Estimated by a model fitted to DFT

a cubic ZrC(100)/orthorhombic VB(111) junction was studied in ML-estimated r²SCAN+rVV10, where its work of separation equals 3.6 J/m². Within ML-estimated r²SCAN+rVV10, a cubic CuI(100)/orthorhombic RuP₂(101) junction is found to have a work of separation of 0.9 J/m².